{"compound": "Ga2Sr3S6", "space_group": "Imm2, No. 44", "method": "ML-r²SCAN shifted to the HSE06 gap", "refractive index at 589 nm": 2.26}
{"compound": "VSrO3Br", "space_group": "Pnma, No. 62", "method": "ML-r2SCAN", "vibrational free energy (200 K) [meV/atom]": 40.5}
{"compound": "AgF3", "space_group": "P6122", "method": "ML-r2SCAN", "distance to the next conduction band [eV]": 0.05}
{"compound": "AuMg", "space_group": "Cmcm", "method": "ML-r2SCAN", "reflectance (450 nm) [%]": 73.9}
{"compound": "ZnCdMg2S4", "space_group": "I-42m, No. 121", "system": "substitutional Nd on the Cd site (Nd_Cd), in the growth regime where the defect forms most readily", "method": "ML-r²SCAN with HSE06 band edges", "remark": "further charges may be stable", "formation energy with Fermi level at valence band top (charge -1) [eV]": 6.10}
{"compound": "CoNaK2F6", "space_group": "Fm-3m, No. 225", "method": "ML-r²SCAN + spin-orbit coupling", "conduction spin splitting [meV]": 0.0}
{"compound": "Sn3CuSr", "space_group": "Cmmm, No. 65", "method": "ML-r2SCAN", "plasmonic quality −ε1/ε2 at 633 nm": 0.22}
{"compound": "W2VSe4S2", "space_group": "R3m, No. 160", "method": "ML-r2SCAN", "predicted least direct gap [eV]": 0.48}
{"compound": "C10H12O3Ag2", "space_group": "P1, No. 1", "method": "ML-r²SCAN+rVV10 shifted to the HSE06 gap", "refractive index at long wavelengths": 1.77}
{"compound": "Sr2Ac3NaN9", "space_group": "P-3m1, No. 164", "method": "ML-r²SCAN+U", "volume [Å³ per atom]": 16.5}
{"compound": "AlGaAs (43.75% Al)/In0.0625Al0.25Ga0.6875As heterojunction (substrate: GaAs(110))", "method": "ML-HSE06 + spin-orbit coupling", "predicted second layer's gap [eV]": 1.56}
{"compound": "CaSn2I6", "space_group": "R-3m", "method": "ML-r²SCAN+rVV10", "electron mass (in the ab plane) [m_e]": 0.30}
{"compound": "fcc Au(111) on orthorhombic BaH2(001)", "method": "ML-r²SCAN+rVV10", "interface dipole [eV]": 2.97}
{"compound": "MoRh6Pd", "space_group": "P-6m2", "method": "ML-r2SCAN", "longitudinal sound speed [km/s]": 5.94}
{"compound": "RhLi8O6", "space_group": "R-3, No. 148", "method": "ML-r²SCAN shifted to the HSE06 gap", "Abbe number": 11.2}
{"compound": "Au4MgSc2Ca", "space_group": "R-3m, No. 166", "method": "ML-rev-vdW-DF2", "states at Fermi level [per eV per atom]": 0.552}
{"compound": "CrH3", "space_group": "P4/nmm", "method": "ML-r2SCAN", "gap slope with pressure [meV/GPa]": -18}
{"compound": "Y12Au4Sr", "space_group": "Im-3, No. 204", "method": "ML-r2SCAN", "plasmonic quality −ε1/ε2 at 633 nm": 0.18}
{"compound": "AgLaSrTe2S", "space_group": "Cmc21, No. 36", "method": "ML-r²SCAN+rVV10 and r²SCAN", "strongest infrared line [cm-1]": 173}
{"compound": "Al2IrSi2", "space_group": "C2/m, No. 12", "method": "ML-r2SCAN", "interband ε2 (2 eV)": 18.4}
{"compound": "Sn6CTe3Se2", "space_group": "C2/m, No. 12", "method": "ML-r²SCAN+rVV10", "resistivity times mean free path along best axis [×10⁻¹⁶ Ω m²]": 37.7}
{"compound": "Fr2Rb3KF6", "space_group": "C2/m", "method": "ML-r2SCAN", "r2SCAN gap without the coupling [eV]": 5.79}
{"compound": "Cr7Mg5O16", "space_group": "C2221, No. 20", "method": "ML-r2SCAN", "net magnetic moment [μB per atom]": 0.170}
{"compound": "Mo2W2CrO15", "space_group": "R3m, No. 160", "method": "ML-r2SCAN", "distance to the next valence band [eV]": 0.004}